Surrogate-model predictions

diamond-cubic germanium, interstitial silicon (Siᵢ) diffusion, net charge 0 by ML-predicted HSE06 -> migration barrier 0.71 eV
wurtzite aluminum nitride, interstitial sulfur (Sᵢ) diffusion, doubly positive by ML-HSE06 -> migration barrier 1.74 eV
bulk 2H-tungsten disulfide, interstitial palladium (Pdᵢ) diffusion, singly positive by estimated r2SCAN -> migration barrier 0.97 eV
zinc-blende cadmium telluride, interstitial helium (Heᵢ) diffusion, net charge 0 by estimated r2SCAN -> migration barrier 0.56 eV